At the ML-r2SCAN level, CsAcSiSe4 in No. 11 (at 300 K) shows an isotope-pure lattice thermal conductivity (LTC) of 0.50 W/mK. According to ML-r2SCAN+rVV10, a-TiON (38.5 at.% Ti, 30.8 at.% O and 30.8 at.% N) (remark: a learned potential made the glass) has a Young's modulus (Y) of 161 GPa. At the ML-r2SCAN level, largely disordered V3Pt on amorphous ZrO2 (remark: a learned potential made the glass) shows an unrelaxed interfacial separation energy per unit area of 3.81 J/m². According to ML-r2SCAN, ScMn2GeP in No. 107 has an estimated Eg of 0.00 eV. According to ML-r2SCAN, V2FeRh5(102) surface in No. 61 has a surface energy γ of 2.58 J/m². According to ML-r2SCAN+rVV10 with HSE06 band edges, a Se-on-Te antisite in ordered Sb2Se0.75Te2.25 in No. 2 (in the growth that favours it most) (remark: further charges may be stable) has a midgap formation energy of 0.04 eV. At the ML-r2SCAN with hybrid band edges level, amorphous Tm0.7Zn0.3O1.35 on monolayer WSe2 (remark: a learned potential made the glass; this method failed a lab check; 4f levels left out) shows a conduction band offset (CBO, Tm0.7Zn0.3O1.35 minus WSe2) of 1.82 eV. According to ML-r2SCAN with HSE06 band edges, interstitial O in Na8HfSi6O18 in No. 166 (in the growth that favours it most) (remark: further charges may be stable) has a midgap formation energy of 2.17 eV. At the ML-r2SCAN+U level, SrV2F12 in No. 15 shows a formation energy from the elements of -3.12 eV/atom. According to ML-r2SCAN, Ca2VO4Br in Pbcm has a high-frequency relative permittivity of 3.49. According to ML-r2SCAN+rVV10, P4/mmm MnIr(101) on P-3m1 Sm2O2Se(01-11) (remark: this method failed a lab check) has a work of interfacial separation of 1.57 J/m². According to ML-r2SCAN+rVV10, the (01-12) surface of K2O in P-3m1 has a VBM depth below vacuum of 2.04 eV. At the ML-r2SCAN level, Ag8Ga7SbO16 in No. 1 shows a B0 of 82 GPa. At the ML-r2SCAN, quasi-harmonic to first order level, CrW2O6 in No. 136 shows a mean linear thermal expansion coefficient at 300 K from r2SCAN of 3.7 ×10⁻⁶ K⁻¹. According to ML-HSE06+SOC, the In0.75Al0.25P/GaAs0.875Sb0.125 interface, pseudomorphic on InP(110) (remark: this method failed a lab check) has a conduction band step from In0.75Al0.25P to GaAs0.875Sb0.125 of -0.48 eV. According to ML-r2SCAN+rVV10, single-layer ZrS3 contacted by Mo(111) has an unrelaxed separation energy per unit area of 5.17 J/m². At the ML-r2SCAN+U level, CdV2F10 in C2 shows an average electron effective mass of 17.1 mₑ. At the ML-HSE06 level, Li2CuBr4 in No. 74 shows an estimated Eg of 1.76 eV. At the ML model of a dielectric-dependent hybrid+SOC level, the SrGeO3/NaSbO3 interface, pseudomorphic on SrTiO3(001) (remark: this method failed a lab check) shows a conduction band step from SrGeO3 to NaSbO3 of 0.26 eV. At the ML-RPBE level, BaSr5Ca2Zn(010) surface in No. 63 shows an Ead of N using RPBE of -1.24 eV. At the ML model of a dielectric-dependent hybrid+SOC level, the LaAl0.75Ga0.25O3/KTa0.75Nb0.25O3 interface, pseudomorphic on Ba0.5Sr0.5TiO3(001) (remark: this method failed a lab check) shows a conduction band step from LaAl0.75Ga0.25O3 to KTa0.75Nb0.25O3 of -2.27 eV. According to ML-HSEsol, CsPb26S26Br in P1 has an estimated Eg of 1.40 eV. According to ML-HSE06+SOC, the AlSb/In0.1875Al0.8125Sb interface, pseudomorphic on AlAs0.375P0.625(001) (remark: this method failed a lab check) has a valence band step from In0.1875Al0.8125Sb to AlSb of -0.13 eV. According to ML-r2SCAN, AgCrPdP2 in No. 129 has an unscreened plasma frequency of 3.37 eV.